At the ML-DFT (r2SCAN) level, Zn3ScInO6 in R3m shows a largest longitudinal d of 2 pC/N.